# ML estimates for materials that may not exist

* amorphous Si55H45 at 2.170 g/cm³: ML-r2SCAN+rVV10 (remark: a learned potential made the glass) formation energy relative to the pure elements 0.23 eV atom⁻¹